Rough figures, taken from calculations and perturbed at random.

Here the conduction band lineup (SnTe measured from PrOBr) for SnTe(100) [Fm-3m] deposited on PrOBr(001) [P4/nmm] (remark: 4f levels left out) is given by approximate r²SCAN+rVV10 with HSE06 band edges as about -1.66 eV.
Entry for a Cl(O)-V(O) pair in wurtzite ZnO: approximate DFT-HSE06 metastable (+/2+) defect level below the bottom of the conduction band = 1.17 eV.
Density functional theory with approximate r²SCAN+rVV10 with HSE06 band edges puts the valence band lineup (MoS2 measured from CdI2) for a bilayer with CdI2 on top of MoS2 (remark: this method failed a lab check: barrier for holes) at about 0.84 eV.
Evaluating the E_bind (positive means attraction) for (La(Zr)–Nb(Zr)) (q = 0) formed from La(Zr) (q = -1) + Nb(Zr) (q = +1) for a La(Zr)-Nb(Zr) pair in monoclinic ZrO2 with approximate PBE0 gives 0.1 eV.
The approximate r²SCAN+rVV10 value of the ideal work of separation for La2O3(0001) [P-3m1] grown on InF3(0001) [R-3c] is about 0.74 J/m².
